Predictions of a model fitted to DFT for possibly hypothetical materials

cubic LaRb3Sb2 (space group No. 206) | ML-r2SCAN+rVV10 | heat of formation -0.77 eV atom⁻¹
triclinic ScCoCl6 (space group No. 1) | ML-r2SCAN+U+rVV10 | heat of formation -1.55 eV atom⁻¹
monoclinic Pt2CdBeP8 (space group No. 5) | ML-r2SCAN+rVV10 | heat of formation -0.39 eV atom⁻¹
orthorhombic MoHf3 (space group No. 63) | ML-DFT-r2SCAN | heat of formation 0.01 eV atom⁻¹